Estimates, from a fitted model

Each compound, then its ML-estimated band-gap energy [eV]
SiPd0.05O1.95 | 4.34
Fe2Si0.5Ge0.5Se4 | 0.73
Au2S2Sr | 2.44
Rb3KW0.4Mo1.6O8 | 4.63
BiOBr0.9I0.1 | 2.29
Ni2V1.9Ru0.1O7 | 1.98
C2Mn2O7 | 2.86
Cu0.94Pb0.06SO4 (Pnma) | 2.81
Cu4Gd4K2S9 (C2/m) | 1.91
MgSb1.96Al0.04Se4 | 1.07
GdFe3Cu4O10 | 1.23
Cs2WO3.5Cl2.5 (Fm-3m) | 3.84
Ag2CuO2 | 1.03
Cs0.18Na2.82Bi | 0.04
RbCd2InSe4 | 2.05
Na3ScH6 | 3.93
H2O6SZr | 5.60
ClK3O3Se | 5.11
Ca4Lu3Nb3In2O19 | 3.74
Cu1.7Mn0.3Se | 1.20
F2O3SiSr2 (P4/nmm) | 6.83
Bi3Na6O9Y | 3.03
Sb1.86Cu0.14S3 | 1.39
CdCu2Se3.2SnS0.8 | 1.06